- UTl₄Te₆IrO₂₄ [R3̄m]: ML-r²SCAN E_f -1.24 eV per atom